| Formula | Space group | Functional | Incompressibility [GPa] |
|---|---|---|---|
| Ti2PSe2 | P-3m1 | ML-DFT (r2SCAN) | 38 |